Calculated results with some random noise added

Calculations on Mg replacing a Zn atom next to a V_O vacancy in crystalline InGaZnO4, with Ga and Zn ordered in rows with approximate HSE06 yield a binding energy (attraction positive) for Mg_Zn(0) + v_O(+2) → Mg_Zn–v_O(+2) of -0.1 eV. With approximate HSE06, we obtain for the first-neighbour pair formed by Sc at a site normally held by Si and Cl substituting for C in 4H-SiC a binding energy for Cl_C(+1) + Sc_Si(-1) → Cl_C–Sc_Si(0) of 1.05 eV. With approximate HSE06, we obtain for a complex of Ag replacing a Zn atom and substitutional In on the Zn sublattice in wurtzite ZnO a binding energy (positive if they attract) (Ag_Zn(0) + In_Zn(+1) → Ag_Zn–In_Zn(+1)) of -0.05 eV. Calculations on Mg on Hf's site next to Sr on Hf's site in Hf0.5Zr0.5O2 in hafnia's polar orthorhombic form, with Hf and Zr in alternate (001) planes with approximate HSE06 (remark: the host may rearrange around Mg_Hf(0)) yield a charge-conserving binding energy for Mg_Hf(0) + Sr_Hf(0) → Mg_Hf–Sr_Hf(0) of 1.43 eV. With approximate HSE06, we obtain for Zn occupying one Si site next to a single H interstitial in silicon a stabilization energy of the pair in Zn_Si(-2) + H_i(+1) → Zn_Si–H_i(-1) of 1.94 eV. With approximate HSE06, we obtain for a complex of a N atom occupying an O site and the Al vacancy in rhombohedral LaAlO3 a pair binding energy at total charge -4 of -1.39 eV. With approximate HSE06, we obtain for a single N atom replacing O as a nearest neighbour of Sc at a site normally held by Hf in polar orthorhombic HfO2 a binding energy of the pair in charge state +3 of 1.54 eV. With approximate HSE06, we obtain for a complex of B replacing a Ga atom and a Ga atom occupying an As site in zinc-blende GaAs (F-43m) (remark: B_Ga–Ga_As can rearrange into a lower defect) a E_B (neutral) of 0.93 eV. With approximate HSE06, we obtain for Si on Ga's site next to a vacancy of O in β-Ga2O3 (C2/m) a binding energy, neutral complex from neutral partners of -0.99 eV. Calculations on a complex of substitutional F on the O sublattice and N in place of one O atom in alpha-SnO with approximate HSE06 yield a binding energy (positive if they attract) (F_O(+1) + N_O(-1) → F_O–N_O(0)) of 0.18 eV. With approximate HSE06, we obtain for Al substituting for Ti next to a Nb_Ti substitution in anatase TiO2 an association energy for Al_Ti(-1) + Nb_Ti(+1) → Al_Ti–Nb_Ti(0) of 0.47 eV. With approximate HSE06, we obtain for Ca at a site normally held by Al with Ge on the Al sublattice as its nearest neighbour in 2H-AlN a defect-pair binding energy for Ca_Al(-1) + Ge_Al(-1) → Ca_Al–Ge_Al(-2) of 0.04 eV. With approximate HSE06, we obtain for a complex of a Ti_Al substitution and a hydrogen atom at an interstitial site in α-Al2O3 (R-3c) a binding energy (positive if they attract) (Ti_Al(+1) + H_i(+1) → Ti_Al–H_i(+2)) of -0.49 eV. Calculations on Hf on Si's site next to P on Si's site in α-quartz SiO2 with approximate HSE06 (remark: Hf_Si–P_Si(-1) has rearranged away from the named sites; the host may rearrange around Hf_Si–P_Si(-1)) yield a fixed-charge binding energy (q = -1) of 1.2 eV. With approximate HSE06, we obtain for C replacing a Ga atom paired with F on the N site in wurtzite GaN a binding energy (positive if they attract) (C_Ga(+1) + F_N(+2) → C_Ga–F_N(+3)) of 1.11 eV. Calculations on the C_Si-Sn_Ge complex in zinc-blende SiGe (F-43m) (an ordered alloy) with approximate HSE06 (remark: C_Si–Sn_Ge(0) can rearrange into a lower defect; C_Si(0) can rearrange into a lower defect; Sn_Ge(0) can rearrange into a lower defect) yield a binding energy, neutral complex from neutral partners of 0.13 eV. With approximate HSE06, we obtain for carbon on the sulfur site beside carbon on the sulfur site in bulk 2H-WS2 a complex binding energy, C_S(0) + C_S(0) → C_S–C_S(0) of 1.1 eV. With approximate HSE06, we obtain for a carbon atom occupying a boron site next to oxygen on the nitrogen site in cubic BN a binding energy (positive if they attract) (Fermi level at the valence band's top) of -1.73 eV. Calculations on Li in place of one Mg atom paired with Ti replacing a Mg atom in periclase (MgO) with approximate HSE06 yield a binding energy at E_F = the conduction band's bottom of 0.32 eV. Calculations on P on C's site next to S on C's site in diamond with approximate HSE06 yield an energy lowering upon pairing, P_C(+1) + S_C(+1) → P_C–S_C(+2) of -1.87 eV. With approximate HSE06, we obtain for a vacancy left by a missing Si atom and the P-on-Si substitution on neighbouring sites in zircon, ZrSiO4 (remark: P_Si–v_Si(+1) can rearrange into a lower defect; the host may rearrange around P_Si–v_Si(+1); P_Si–v_Si can rearrange into a lower defect; v_Si(0) can rearrange into a lower defect; the host may rearrange around v_Si(0); v_Si can rearrange into a lower defect) a fixed-charge binding energy for P_Si(+1) + v_Si(0) → P_Si–v_Si(+1) of -0.08 eV. Calculations on a nearest-neighbor pair of a vacant In site and Zn at an In site in zinc-blende InP with approximate HSE06 (remark: Zn_In–v_In(0) can rearrange into a lower defect; the host may rearrange around Zn_In–v_In(0); Zn_In–v_In can rearrange into a lower defect; v_In(0) can rearrange into a lower defect; the host may rearrange around v_In(0); v_In can rearrange into a lower defect) yield a binding energy for Zn_In(-1) + v_In(0) + h⁺ → Zn_In–v_In(0) of 1.83 eV. With approximate HSE06, we obtain for a silicon atom occupying an aluminum site paired with an aluminum vacancy in cubic AlAs (remark: Si_Al–v_Al can rearrange into a lower defect; v_Al can rearrange into a lower defect) a fixed-charge binding energy for Si_Al(+1) + v_Al(0) → Si_Al–v_Al(+1) of 0.72 eV. Calculations on Sn on In's site next to interstitial F in bixbyite In2O3 (Ia-3) with approximate HSE06 (remark: Sn_In–F_i(+1) is lower with its parts further apart; F_i can rearrange into a lower defect) yield a stabilization energy of the pair in Sn_In(+1) + F_i(0) → Sn_In–F_i(+1) of 0.3 eV.